Approximate values from a learned model for real and hypothetical materials (not calculations).

Q: What does ML-r2SCAN+rVV10 on a learned potential's paths give for migration of the tin interstitial in Al6Ga2SnAs6 (space group P-31m) (path: the easiest)?
A: The migration barrier is 0.5 eV.

Q: What does ML-r2SCAN+rVV10 give for Nb2O5 (space group P21/m)?
A: The mean lattice thermal conductivity with one isotope of each element at 300 K by the Boltzmann equation in r2SCAN is 7 W/(m K).

Q: What does ML-r2SCAN meta-GGA give for Na6WN4 (space group Cc) (at a temperature of 300 K)?
A: The isotopically pure lattice thermal conductivity is 2.7 W/(m K).

Task: estimate the ML-r2SCAN+rVV10 result for the (010) surface of Tb7In3N2 (space group Cmmm).
Answer: work function 3.4 eV

Q: What does ML-r2SCAN meta-GGA give for glassy aluminum silicon tantalum lanthanum oxide (Si/(Al+Si+Ta+La) = 0.24, Ta/(Al+Si+Ta+La) = 0.12, La/(Al+Si+Ta+La) = 0.06) (remark: a learned potential made the glass)?
A: The predicted gap with tail states is 4.0 eV.

Q: What does ML-r2SCAN+rVV10 with HSE06 band edges give for a film of cubic SiGe(110) on monoclinic AlNbO4(001), fit 2?
A: The valence offset (film less substrate) is 4.2 eV.

Q: What does ML-r2SCAN meta-GGA give for TlP (space group F-43m)?
A: The energy of formation is 0.1 eV per atom.

Task: estimate the ML-r2SCAN meta-GGA result for a neutral missing calcium atom (v_Ca) in LaCo2Ca (space group Pmma) (at the Ca-rich extreme).
Answer: defect formation energy 1.5 eV

Task: estimate the ML-r2SCAN meta-GGA result for Sr6Y3Ni17Sn3Ir (space group R3m).
Answer: bulk modulus 85 GPa

Q: What does ML-r2SCAN meta-GGA give for the Al2O3/Zr3Mn interface (remark: a learned potential made the glass; this method failed a lab check)?
A: The effective work function is 3.6 eV.

Q: What does ML-r2SCAN meta-GGA give for Sc2GeTe4Ir6Pd4 (space group R-3m) (remark: without LO-TO splitting)?
A: The top optical phonon is 263 cm⁻¹.

Task: estimate the ML-r2SCAN+rVV10 result for the TiNb5 (10-10) surface (space group P-3m1).
Answer: work function 3.9 eV